Machine-learning estimates for materials that may not exist.

PdHg(101)/SrO(100)
functional: ML-r²SCAN+rVV10 with HSE06 band edges
remark: this method failed a lab check
electron barrier height: 2.71 eV